Sc6Sb2SeBr6 (P-31m) | ML-rev-vdW-DF2 | estimated Eg 0.00 eV
monoclinic GaOsO4 (P2_1/c) | ML-r2SCAN+rVV10 | bulk modulus B 241 GPa
GdB6 on Si(001), with segregated Ti | ML-DFT-r2SCAN | interfacial energy 0.96 J/m²
monoclinic K2Sn2Se5 (C2/c) | ML-r2SCAN+rVV10 | hole mass 1.39 mₑ
amorphous GeSbSeS (atomic ratio Ge:Sb:Se:S = 12:17:33:38) | ML-DFT-HSE06 (remark: a learned potential made the glass) | estimated band gap excluding tail states 2.32 eV
La0.5Bi0.5ScO3/PbSnO3 on Ca0.5Pb0.5Sn0.5Ti0.5O3(001) | an ML model of a dielectric-dependent hybrid + spin-orbit coupling (remark: this method failed a lab check) | conduction band offset Ec(PbSnO3) − Ec(La0.5Bi0.5ScO3) -0.92 eV
Pm-3m KTaO3(110) on F-43m AlAs(110) | ML-r2SCAN+rVV10 (remark: this method failed a lab check) | W_sep 1.52 J/m²
amorphous GeSbTeSe (atomic ratio Ge:Sb:Te:Se = 49:25:21:5) | ML-r2SCAN+rVV10 (remark: a learned potential made the glass) | E 39.4 GPa
monoclinic Al2CoSi2PoH3O12 (P2_1/c) | ML-DFT-r2SCAN | rigidity modulus 67 GPa
Lu2Si2Se7 (C2/m) | ML-G0W0 with spin-orbit coupling | estimated Eg 3.02 eV
triclinic Si4B4O7N4H2 (P-1) | ML-DFT-PBEsol | static relative permittivity 4.06
rhombohedral Ti5Nb2Cu2C2 (R-3m) | ML-r2SCAN, quasi-harmonic to first order | r2SCAN-calculated average linear thermal expansivity at T = 300 K 7.2 10⁻⁶/K
amorphous La–Hf–Zr–O–N (30.5 at.% La, 7.3 at.% Hf, 2.8 at.% Zr, 45.7 at.% O and 13.6 at.% N) | ML-r2SCAN+rVV10 (remark: a learned potential made the glass) | E 85 GPa
tetragonal ErVO4 (I4_1/a), interstitial Pa (Pa_i) | an ML model of the study of a defect (r2SCAN, against HSE06's band edges) (remark: further charges may be stable) | defect formation energy at mid-gap under the most favorable growth conditions 2.11 eV
orthorhombic SrAl2Sb2O7(010) (Pna2_1) | ML-DFT-r2SCAN | E_vac − E_VBM 5.86 eV
Ag8GeS6 (Pna21), interstitial H | ML-r2SCAN with HSE06 band edges (remark: further charges may be stable) | trap level Et − Ev (1+/0) 1.53 eV